# Machine-learning estimates for possibly hypothetical materials

With ML-HSE06 + SOC, we obtain for In0.3125Al0.6875P/GaAs0.1875P0.8125 on In0.125Al0.875As(001) (remark: this method failed a lab check) a valence band offset ΔE<sub>v</sub> (positive if lower in the second layer) of -0.58 eV.
Calculations on Al0.6875Ga0.3125As/In0.75Ga0.25P on GaAs(001) with ML-HSE06 + SOC (remark: this method failed a lab check) yield a valence band offset ΔE<sub>v</sub> (positive if lower in the second layer) of 0.01 eV.
With ML-HSE06 + SOC, we obtain for the junction between Si<sub>1−x</sub>Ge<sub>x</sub> (x = 0.5625) and Si<sub>1−x</sub>Ge<sub>x</sub> (x = 0.1875), (001) orientation, at the in-plane lattice constant of Si<sub>0.25</sub>Ge<sub>0.75</sub> (remark: this method failed a lab check) a valence band offset ΔE<sub>v</sub> (positive if lower in the second layer) of 0.19 eV.
With ML-HSE06 + SOC, we obtain for the junction between GaAs<sub>1−x</sub>Sb<sub>x</sub> (x = 0.375) and AlAs<sub>1−x</sub>Sb<sub>x</sub> (x = 0.125), (001) orientation, at the in-plane lattice constant of GaAs (remark: this method failed a lab check) a valence band offset ΔE<sub>v</sub> (positive if lower in the second layer) of 0.85 eV.
With ML-HSE06 + SOC, we obtain for the junction between In<sub>0.125</sub>Al<sub>0.875</sub>As<sub>0.125</sub>Sb<sub>0.875</sub> and In<sub>0.625</sub>Ga<sub>0.375</sub>As<sub>0.9375</sub>P<sub>0.0625</sub>, (001) orientation, at the in-plane lattice constant of InAs (remark: this method failed a lab check) a valence band offset ΔE<sub>v</sub> (positive if lower in the second layer) of 0.12 eV.
With ML-HSE06 + SOC, we obtain for Si0.1875Ge0.8125/Si0.5Ge0.5 on Ge(001) (remark: this method failed a lab check) a valence band offset ΔE<sub>v</sub> (positive if lower in the second layer) of 0.17 eV.
Calculations on the junction between In<sub>x</sub>Al<sub>1−x</sub>P (x = 0.125) and Al<sub>0.125</sub>Ga<sub>0.875</sub>As<sub>0.875</sub>P<sub>0.125</sub>, (110) orientation, at the in-plane lattice constant of AlAs<sub>0.25</sub>P<sub>0.75</sub> with ML-HSE06 + SOC (remark: this method failed a lab check) yield a valence band offset ΔE<sub>v</sub> (positive if lower in the second layer) of -1.00 eV.
With ML-HSE06 + SOC, we obtain for the junction between In<sub>x</sub>Ga<sub>1−x</sub>P (x = 0.625) and Al<sub>x</sub>Ga<sub>1−x</sub>As (x = 0.9375), (001) orientation, at the in-plane lattice constant of InP (remark: this method failed a lab check) a valence band offset ΔE<sub>v</sub> (positive if lower in the second layer) of 0.04 eV.